Estimated by a model fitted to DFT

ordered Hf$_{0.5}$Zr$_{0.5}$O$_2$ (Pc, monoclinic), sodium-yttrium pair (Na$_{i}$–Y$_{Zr}$), alloy in an ordered configuration | ML-estimated HSE06 hybrid DFT | binding energy E$_b$ (positive = bound) for Y$_{Zr}^{-1}$ + Na$_{i}^{-1}$ ⇌ (Y$_{Zr}$-Na$_{i}$)$^{-2}$: 0.1 eV
4H-silicon carbide (P6$_3$mc, hexagonal), tin-fluorine pair (Sn$_{C}$–F$_{C}$) | ML-predicted HSE06 hybrid DFT | binding energy E$_b$ (positive = bound) for E$_F$ at the VBM: 0.02 eV